orthorhombic K₂CdO₂(211) slab (Pbcn, no. 60) by ML-r²SCAN+rVV10 => surface energy 0.64 J/m2